At the ML-r²SCAN+rVV10 level, cubic Pr2O3(110) on top of hexagonal MoTe2(0001) shows a shortest film–substrate distance of 3.21 Å.
At the ML-r²SCAN+rVV10 level, Ga2Sb30Te2Pt3O30 (Pbam) shows an energy spacing of the two uppermost valence bands of 0.005 eV.
At the ML-r2SCAN level, ZrPtSn5 (P4/mmm) shows a Debye temp. of 151 K.
According to ML-r2SCAN, BaCu2ZrS4 (I222) has a single-crystal elastic constant C44 of 8.5 GPa.
According to ML-r²SCAN shifted to the HSE06 gap, Sc4Al2O9 (P-3c1) has a predicted energy difference ΔE (absorption onset minus band gap) of 0.110 eV.
At the ML-r²SCAN with spin–orbit coupling level, K3LiB4H16 (P21) shows a conduction-band spin-splitting coefficient α of 0.0629 eV Å.
At the ML-r2SCAN level, CsTeAsO4 (P4/mmm) shows a band gap E_g neglecting spin-orbit coupling (r2SCAN) of 2.59 eV.
According to ML-r²SCAN shifted to the HSE06 gap, BaCdP2O7 (P21/c) has an Abbe number (ν_d) of 69.
According to ML-r²SCAN shifted to the HSE06 gap, Gd2HfO5 (Fm-3m) has an optical absorption coefficient for vertical transitions at a wavelength of 589 nm of 0.0 per μm.
At the ML-r2SCAN level, KTlClF3 (Pbca) shows a Debye temperature from the mean phonon frequency of 350 K.
At the ML-r2SCAN level, Na2MgAt4 (Pbam) shows a single-crystal elastic constant C12 of 13 GPa.
According to ML-r²SCAN with HSE06 band edges, ZnO(0001) contacted by ScPd3 (remark: this method failed a lab check) has an E_F − E_v at the interface of 3.03 eV.